crystal	space group	method	energy offset ΔE to the next same-spin valence band [eV]
FePbBiScO6	Pc, no. 7	ML-r2SCAN+U	0.020
Cu6Zn4Sr5O15	Cmmm, no. 65	ML-r2SCAN meta-GGA	0.011
Ni4B2Mo6O25	P-3, no. 147	ML-r2SCAN+U	0.007
PtCeSr2O6	P21/c, no. 14	ML-r2SCAN+U	0.000
gadolinium oxyselenide	P-3m1, no. 164	ML-r2SCAN meta-GGA	0.012
Fe3GaLi2Rb2Cl16	P213, no. 198	ML-r2SCAN+U+rVV10	0.000
NiCo4Fe3Cr4O16	P-4, no. 81	ML-r2SCAN+U	0.006
CaTiMoP3O12	R3c, no. 161	ML-r2SCAN+U	0.002